Output of a DFT surrogate for possibly hypothetical materials (not simulated directly):

ML-HSEsol predicts that BaCd2S11 [Cm] has a static relative permittivity of 9.3.
ML-r2SCAN gives CaCrO4 [Cmcm] a static relative permittivity of 7.4.
ML-r2SCAN and r2SCAN+rVV10 predicts that BaB2SiS6 [P1] has a static relative permittivity of 9.9.
ML-r2SCANh predicts that MgH30C14N14 [C2] has a static relative permittivity of 3.68.
ML-HSE06+D3 gives CdBe2S3 [Cmc21] a static relative permittivity of 8.2.
ML-r2SCAN and r2SCAN+rVV10 predicts that Ba2ZnS3 [Pnma] has a static relative permittivity of 12.0.
ML-r2SCANh predicts that Ba2HfTa2Al2Bi6O21 [P21/m] has a static relative permittivity of 47.1.
ML-r2SCAN and HSE06 gives Gd5O4(SeO3)2Cl3 [P1] a static relative permittivity of 14.9.
ML-r2SCAN gives Na2YNb2O7Cl [P4/mmm] a static relative permittivity of 42.5.
ML-r2SCAN predicts that BiHfF7 [P21] has a static relative permittivity of 12.4.
ML-r2SCAN and HSE06 predicts that MgInAlS4 [I-4] has a static relative permittivity of 7.3.
ML-r2SCAN and HSE06 predicts that Ba8La2Te3Ir3O24 [C2/m] has a static relative permittivity of 23.2.
ML-r2SCAN and HSE06 gives YCu3(OH)6Cl3 [P-3m1] a static relative permittivity of 10.3.
ML-r2SCAN+U and HSE06 gives Cu2V2O7 [C2/m] a static relative permittivity of 12.0.
ML-r2SCAN and r2SCAN+rVV10 predicts that Ba2Ca4Ag2Te3S4 [C2/m] has a static relative permittivity of 13.3.
ML-r2SCAN gives Ag5(PO4)Se [P4/nmm] a static relative permittivity of 13.3.